(001) Sr2ZnO3 surface (space group Immm)
functional: ML-r2SCAN+U
IP: 3.27 eV